Estimated by a model fitted to DFT

- hexagonal La2O3 (P-3m1), Hf on La's site next to W on La's site: estimated HSE06 association energy (Hf_La^{•} + W_La^{•} → (Hf_La-W_La)^{••}, positive = bound) 0.26 eV
- wurtzite GaN (No. 186), defect pair of gallium-site strontium and gallium-site zinc: surrogate HSE06 association energy (Sr_Ga′ + Zn_Ga′ → (Sr_Ga-Zn_Ga)′′, positive = bound) -0.41 eV
- α-quartz SiO2 (P3221), N on O's site next to Zn on Si's site: ML-estimated HSE06 association energy (N_O′ + Zn_Si′′ → (N_O-Zn_Si)′′′, positive = bound) -1.99 eV
- β-Si3N4 (P63/m), B on Si's site next to Ta on Si's site: surrogate HSE06 association energy (E_F at the CBM, positive = bound) -0.59 eV
- wurtzite AlN, defect pair of aluminum-site lithium and nitrogen-site tellurium: ML-predicted HSE06 association energy (Li_Al^{×} + Te_N^{•} → (Li_Al-Te_N)^{•}, positive = bound) 3.54 eV
- cubic diamond (C), defect pair of nitrogen on a lattice site and silicon on a lattice site: estimated HSE06 association energy (N_C′ + Si_C^{×} → (N_C-Si_C)′, positive = bound) 1.3 eV
- c-Si, defect pair of an interstitial iron atom and an interstitial sodium atom: ML-estimated HSE06 association energy (E_F at the VBM, positive = bound) -0.25 eV
- diamond-cubic Ge, defect pair of antimony on a lattice site and an interstitial chromium atom: ML-predicted HSE06 association energy (Sb_Ge^{•} + Cr_i^{×} → (Sb_Ge-Cr_i)^{•}, positive = bound) 0.15 eV
- beta-Ga2O3 (No. 12), defect pair of gallium-site cadmium and gallium-site zinc: surrogate HSE06 association energy (Cd_Ga′ + Zn_Ga^{×} → (Cd_Ga-Zn_Ga)′, positive = bound) 0.23 eV
- zinc-blende SiC, defect pair of silicon-site tantalum and an interstitial nickel atom: surrogate HSE06 association energy (Ta_Si^{•} + Ni_i^{•} → (Ta_Si-Ni_i)^{••}, positive = bound) -0.29 eV
- ZB InP, defect pair of indium-site aluminum and indium-site germanium: surrogate HSE06 association energy (Al_In^{×} + Ge_In^{•} → (Al_In-Ge_In)^{•}, positive = bound) -0.06 eV
- InGaZnO4 (P2/m), As on Zn's site next to W on Zn's site, an ordered alloy: estimated HSE06 association energy (As_Zn^{•••} + W_Zn^{•••} → (As_Zn-W_Zn)^{••••••}, positive = bound) -2.12 eV
- monoclinic ZrO2, defect pair of zirconium-site niobium and zirconium-site tin: ML-estimated HSE06 association energy (Fermi level at the host's own trapped hole's level, positive = bound) -0.04 eV
- HfZrO4 (No. 7), defect pair of zirconium-site arsenic and an interstitial hydrogen atom, an ordered alloy: ML-predicted HSE06 association energy (E_F at the CBM, positive = bound) -2.92 eV
- monoclinic HfO2 (No. 14), defect pair of hafnium-site carbon and hafnium-site lutetium: ML-predicted HSE06 association energy (C_Hf′′ + Lu_Hf′ → (C_Hf-Lu_Hf)′′′, positive = bound) -0.04 eV
- bixbyite In2O3 (No. 206), defect pair of indium-site barium and an interstitial hydrogen atom: estimated HSE06 association energy (Ba_In^{×} + H_i^{•} → (Ba_In-H_i)^{•}, positive = bound) 0.5 eV
- HfSiO4 (I41/amd), B on Si's site next to Lu on Si's site: ML-predicted HSE06 association energy (B_Si^{•} + Lu_Si^{•} → (B_Si-Lu_Si)^{••}, positive = bound) 1.17 eV
- α-Al2O3, defect pair of an interstitial iron atom and an interstitial vanadium atom: ML-predicted HSE06 association energy (E_F at the CBM, positive = bound) 1.21 eV
- zinc-blende SiGe, defect pair of silicon-site beryllium and a silicon monovacancy, an ordered alloy: ML-predicted HSE06 association energy (Be_Si′′ + V_Si^{•} → (Be_Si-V_Si)′, positive = bound) 0.61 eV
- wurtzite ZnO (P63mc), Sn on Zn's site next to interstitial Cu: estimated HSE06 association energy (E_F at the VBM, positive = bound) -1.78 eV
- zinc-blende GaAs (No. 216), defect pair of arsenic-site chlorine and gallium-site tungsten: ML-estimated HSE06 association energy (Cl_As^{•} + W_Ga^{×} → (Cl_As-W_Ga)^{•}, positive = bound) 1.23 eV
- rutile GeO2 (P42/mnm), Be on Ge's site next to C on Ge's site: ML-estimated HSE06 association energy (Be_Ge′ + C_Ge^{×} → (Be_Ge-C_Ge)′, positive = bound) 0.7 eV
- c-BN, defect pair of nitrogen-site carbon and boron-site tin: ML-estimated HSE06 association energy (E_F at midgap, positive = bound) 1.25 eV
- alpha-SnO, defect pair of tin-site aluminum and an interstitial copper atom: estimated HSE06 association energy (E_F at midgap, positive = bound) 0.57 eV
- sphalerite (ZnS), defect pair of zinc-site indium and an interstitial copper atom: estimated HSE06 association energy (In_Zn^{•} + Cu_i^{•} → (In_Zn-Cu_i)^{••}, positive = bound) -0.34 eV
- tetragonal SrTiO3 (I4/mcm), Be on Sr's site next to interstitial K: ML-predicted HSE06 association energy (Be_Sr′ + K_i^{•} → (Be_Sr-K_i)^{×}, positive = bound) 0.52 eV
- 2H-MoS2 (P63/mmc), Ca on Mo's site next to Y on Mo's site: surrogate HSE06 association energy (neutral pair from neutral constituents, positive = bound) 1.14 eV
- anatase TiO2 (I41/amd), Al on Ti's site next to C on O's site: ML-estimated HSE06 association energy (Al_Ti′ + C_O^{••••} → (Al_Ti-C_O)^{•••}, positive = bound) 1.24 eV
- C-type Y2O3, defect pair of yttrium-site hafnium and yttrium-site titanium: surrogate HSE06 association energy (Hf_Y′ + Ti_Y′ → (Hf_Y-Ti_Y)′′, positive = bound) 0.08 eV